Properties predicted by machine learning (not first-principles results).

Ga (010)–MgO (110) (rock salt type) interface; ML-r2SCAN+rVV10 (remark: this method failed a lab check); work of separation: 1.54 J/m²